Throughout this document, values are a machine-learned model's estimates of what the named functional would produce, not calculations or measurements. Some random noise has been added.

For a Si–C defect pair (Si(Te)–C(i)) in zinc telluride, the complex binding energy for neutral pair from neutral constituents (positive if bound) expected from ML-predicted DFT-HSE06 is 2.74 eV.
Property: binding energy (positive if they attract) (between neutral defects); system: a sodium dopant on a boron site adjacent to a magnesium dopant on a boron site (NaB–MgB) in zinc-blende boron arsenide; ML-predicted DFT-HSE06 value: about 1.05 eV.
The value we adopt for the ML-predicted DFT-HSE06 pair binding energy for neutral defects (energy cost of separating the pair) of the (Pt<sub>W</sub> + C<sub>Se</sub>) complex in 2H-tungsten diselenide is 0.3 eV.
For the binding energy (positive if they attract) (between neutral defects) for the vacancy-B pair (V_La–B_i) in rhombohedral AlLaO3, the ML-predicted DFT-HSE06 value is 7.6 eV.
For a defect pair of As substituting for O and a vacancy on the O sublattice in baddeleyite (zirconium dioxide), the binding energy of the complex (neutral pair from neutral constituents, energy released on pairing) at the ML-predicted DFT-HSE06 level of theory is 3.5 eV.
